Predictions of a model fitted to DFT (not calculations):

| Compound | Symmetry | Case | Method | Remark | Result |
|---|---|---|---|---|---|
| SiGe2O6 | C2/c | interstitial O, in the growth that favours it most | ML-r2SCAN with HSE06 band edges | further charges may be stable | formation energy with Fermi level in mid gap 2.88 eV |
| monoclinic YIn3S6 | Cc, monoclinic | magnesium replacing indium (Mg_In), optimal growth conditions for forming the defect | ML-r2SCAN with HSE06 band edges | further charges may be stable | formation energy with Fermi level in mid gap 0.53 eV |
| orthorhombic Zn2TiO4 (zinc orthotitanate) | Imma, orthorhombic | hydrogen in an interstitial position (H_i) | an ML model of the study of a defect (r2SCAN, against HSE06's band edges, with one trapped carrier's self-interaction removed) | further charges may be stable | defect's formation energy in mid-gap, under the growth that favours it 0.18 eV |
| tetragonal Mg2Hg3TeS4 | I-4m2, tetragonal | manganese replacing mercury (Mn_Hg) | an ML model of the study of a defect (r2SCAN+rVV10, against HSE06's band edges, with one trapped carrier's self-interaction removed) | further charges may be stable | defect's formation energy in mid-gap, under the growth that favours it -0.18 eV |